A fitted model's guesses for known or invented materials (not simulated directly).

When Ru (0001) on Hf$_3$AlN (001) is calculated with ML-r2SCAN+rVV10 (remark: this method failed a lab check), the work of separation per unit area is 4.71 J m-2. When the (001) surface of BeZr(PO4)2 (C2/m) (from the bulk band edges) is calculated with ML-r2SCAN, the ionization potential is 7.00 eV. When amorphous Al$_2$O$_3$–B$_2$O$_3$–P$_2$O$_5$ (49 mol% Al$_2$O$_3$, 26 mol% B$_2$O$_3$, 25 mol% P$_2$O$_5$) is calculated with ML-r2SCAN+rVV10 (remark: a learned potential made the glass), the density (d) is 2.49 g/cc. We ran ML-r2SCAN+rVV10 on WN (0001) on WN (10$\bar{1}$0) (remark: this method failed a lab check) and found that its work of separation per unit area is 4.72 J m-2.